Properties predicted by machine learning for real and hypothetical materials.

Q: What does ML-r²SCAN+rVV10 give for C₁₉H₂₁NO₃ [No. 1]?
A: The me* is 7.8 m₀.